# Predictions of a model fitted to DFT for known or invented materials

[ML-r2SCAN+rVV10] non-crystalline HfTaSiOx (Hf:Ta:Si = 87:9:4) (remark: a learned potential made the glass): formation energy = -3.6 eV/atom
[ML-r2SCAN+rVV10] non-crystalline Si-B-O-N (cation ratio Si:B = 55:45, N/(N+O) = 0.51) (remark: a learned potential made the glass): formation energy = -1.8 eV/atom
[ML-r2SCAN+rVV10] non-crystalline Si-B-O-N (cation ratio Si:B = 85:15, N/(N+O) = 0.26) (remark: a learned potential made the glass): formation energy = -2.3 eV/atom
[ML-r2SCAN+rVV10] amorphous Bi67Nb33 oxide (remark: a learned potential made the glass): formation energy = -2.0 eV/atom